Estimated by a model fitted to DFT

## Fm-3m CdO(100) with an I4/mmm Ca$_4$Bi$_2$O(001) overlayer
ML-r2SCAN+rVV10 results
work per unit area to separate the interface into two free surfaces: 1.16 J m-2

## I-42d AgGaSe$_2$(101) with a Pmmm KAuO$_2$(010) overlayer
ML-r2SCAN+rVV10 results
work per unit area to separate the interface into two free surfaces: 0.29 J m-2

## Fm-3m LiF(100) with an I4/mmm TiGa$_3$(001) overlayer
ML-r2SCAN+rVV10 results
remark: this method failed a lab check: work of separation
work per unit area to separate the interface into two free surfaces: 0.44 J m-2

## C2/c Y$_2$MoO$_6$(100) with a Pnma CaZrO$_3$(010) overlayer
ML-r2SCAN+rVV10 results
work per unit area to separate the interface into two free surfaces: 1.61 J m-2